According to ML-r2SCAN+rVV10, the triclinic Pd13Be2 (11-2) surface (P-1) has a work function Φ of 5.2 eV.

According to ML-r²SCAN, the monoclinic Ba3Ag2Ge4 (101) surface (C2/m) has a work function Φ of 3.0 eV.

According to ML-r²SCAN, the (001) surface of Zn12Ni12As4P8H3 (Cm) has a work function Φ of 4.6 eV.

According to ML-r2SCAN+rVV10, the (112) surface of Tb10Y15In12Ge18 (I-4m2) has a work function Φ of 3.6 eV.

According to ML-r²SCAN, the cubic TiGa3 (111) surface (Pm-3m) has a work function Φ of 4.3 eV.

According to ML-GGA-PBEsol, the rhombohedral SrPd4CuSn2 (10-12) surface (R-3m) has a work function Φ of 3.9 eV.

According to ML-r²SCAN, the cubic V3Al2O (110) surface (P4132) has a work function Φ of 4.2 eV.

At the ML-r2SCAN+rVV10 level, the orthorhombic ZrAsS (010) surface (Immm) shows a work function Φ of 4.9 eV.